ML estimates for possibly hypothetical materials:

Crystal & Symmetry & System & Functional & Remark & Result \\
\hline
CdAl$_{2}$Te$_{4}$ & I$\bar{4}$ & Li-on-Cd substitution (Li$_{\mathrm{Cd}}$) & ML-r²SCAN+rVV10 with HSE06 band edges & further charges may be stable & transition level below conduction band (0/-1) 2.44 eV \\
PbPdZn$_{2}$ & Fm$\bar{3}$m & - & ML-DFT (r2SCAN) & - & plasmonic quality −ε1/ε2 at 633 nm 0.48 \\
Cd5Tc3IrO14 & P2/c & at 300 K & ML-DFT (r2SCAN) & - & four phonon percent of heat carrying phonons scattering 14.4 \\
Sr6Al2GaPt3 & R3 & - & ML-DFT (r2SCAN) & - & interband ε2 (1.5 eV) 15.9 \\